compound & space group & method & bulk modulus K [GPa] \\
\hline
TlVCl$_{3}$ & P6$_{3}$/mmc & ML-r²SCAN+U+rVV10 & 25.5 \\
Al$_{4}$In$_{2}$N & I4$_{1}$/amd & ML-DFT (PBEsol) & 84 \\